Estimated by a model fitted to DFT

{"compound": "cubic LuS(100) deposited on trigonal Ni2In3(0001)", "method": "ML-r2SCAN+rVV10", "W_sep [J/m2]": 1.5}
{"compound": "hexagonal Zr(10-10) deposited on fcc Cu(111)", "method": "ML-r2SCAN+rVV10", "W_sep [J/m2]": 3.5}
{"compound": "tetragonal Ba2Nb5O9(001) deposited on rhombohedral KNdS2(0001)", "method": "ML-r2SCAN+rVV10", "remark": "this method failed a lab check: work of separation", "W_sep [J/m2]": 0.6}
{"compound": "hexagonal C(0001) deposited on bcc W(100)", "method": "ML-r2SCAN+rVV10", "W_sep [J/m2]": 1.7}
{"compound": "C15 YPt2(110) deposited on cubic Ag2O(110)", "method": "ML-r2SCAN+rVV10", "remark": "this method failed a lab check: work of separation", "W_sep [J/m2]": 4}
{"compound": "Fm-3m Ag(111) on Cmce BaSiN2(010)", "method": "ML-r2SCAN+rVV10", "remark": "this method failed a lab check: work of separation", "W_sep [J/m2]": 0.6}
{"compound": "body-centered tetragonal In(110) deposited on 413 MAX phase AlTi4N3(0001)", "method": "ML-r2SCAN+rVV10", "W_sep [J/m2]": 3}
{"compound": "NiAl(110) on MgGa2O4(001) (spinel structure)", "method": "ML-r2SCAN+rVV10", "remark": "this method failed a lab check: a work of adhesion's change between two substrates", "W_sep [J/m2]": 0.8}
{"compound": "C15 MgCu2(100) deposited on hexagonal Hf2S(0001)", "method": "ML-r2SCAN+rVV10", "W_sep [J/m2]": 3.3}
{"compound": "hexagonal Y5Ge3(10-10) deposited on orthorhombic Zn2SnO4(100) [spinel (110)]", "method": "ML-r2SCAN+rVV10", "remark": "this method failed a lab check: work of separation", "W_sep [J/m2]": 3.2}
{"compound": "tetragonal PrOBr(001) deposited on tetragonal NiF2(100)", "method": "ML-r2SCAN+rVV10", "W_sep [J/m2]": 0.3}
{"compound": "P4/mmm TaRu(110) on Fm-3m YN(100)", "method": "ML-r2SCAN+rVV10", "remark": "this method failed a lab check: work of separation", "W_sep [J/m2]": 2.9}
{"compound": "cubic HfN(100) deposited on tetragonal Ta2Si(211)", "method": "ML-r2SCAN+rVV10", "W_sep [J/m2]": 2.8}
{"compound": "Fm-3m Co2FeGa(100) on Pm-3m BaNbO3(100)", "method": "ML-r2SCAN+rVV10", "W_sep [J/m2]": 3.3}
{"compound": "monoclinic Ni5Ge3(100) deposited on C15 HfMo2(111)", "method": "ML-r2SCAN+rVV10", "W_sep [J/m2]": 4.8}
{"compound": "Pm-3m PdCu3(110) on Fd-3m Gd2Sn2O7(110)", "method": "ML-r2SCAN+rVV10", "remark": "this method failed a lab check: work of separation", "W_sep [J/m2]": 1.4}
{"compound": "P-3m1 SiTe2(0001) on C2/m Sc2Si2O7(110)", "method": "ML-r2SCAN+rVV10", "remark": "this method failed a lab check: work of separation", "W_sep [J/m2]": 0.3}
{"compound": "δ-Ni2Si(101) deposited on hexagonal LaGa2(0001)", "method": "ML-r2SCAN+rVV10", "W_sep [J/m2]": 2.9}
{"compound": "Pm-3m ScPt3(111) on P3121 AlPO4(0001)", "method": "ML-r2SCAN+rVV10", "remark": "this method failed a lab check: work of separation", "W_sep [J/m2]": 1.7}
{"compound": "trigonal SiTe2(0001) deposited on hexagonal WSe2(0001)", "method": "ML-r2SCAN+rVV10", "remark": "this method failed a lab check: work of separation", "W_sep [J/m2]": 0.3}
{"compound": "P6/mmm YCu5(0001) on Fddd Ag2SO4(001)", "method": "ML-r2SCAN+rVV10", "remark": "this method failed a lab check: work of separation", "W_sep [J/m2]": 2.2}
{"compound": "hexagonal TaS2(0001) deposited on hexagonal WC(10-10)", "method": "ML-r2SCAN+rVV10", "W_sep [J/m2]": 0.6}
{"compound": "Cmmm BiTi8O7(010) on Fm-3m ErSb(100)", "method": "ML-r2SCAN+rVV10", "W_sep [J/m2]": 1.2}
{"compound": "cubic ScPt3(111) deposited on hexagonal Pt2B(0001)", "method": "ML-r2SCAN+rVV10", "W_sep [J/m2]": 4.1}